Provenance: each value below was estimated by a machine-learned model emulating the named method, and none was calculated or measured. Some random noise has been added.

The ML-HSE06 value of the defect-pair binding energy for an interstitial Zn atom next to an interstitial O atom in Ge (Fd-3m) (remark: all defects neutral) is 1.00 eV.
Evaluating the binding energy (neutral pair relative to its separate neutral parts, positive if bound) for N occupying one Si site adjacent to Ru at an interstitial site in SiGe, ordered as zinc blende (the real alloy is random) with ML-HSE06 gives 0.9 eV.
As for an interstitial Al atom with substitutional Cu as its nearest neighbour in Si (remark: all defects neutral), the pair binding energy with ML-HSE06 comes out at 3.3 eV.
The short answer is that the ML-HSE06 capture energy (drop in energy on adding one neutral interstitial to the neutral cluster) for a single O interstitial bound to a vacancy decorated with one Ga on adjacent substitutional sites in germanium is 2.0 eV.
System: the first-neighbour pair formed by the Cu_i defect and Pd occupying one Ge site in SiGe; functional: ML-HSE06; binding energy (drop in energy from two distant neutral defects to one neutral pair): 2.11 eV.
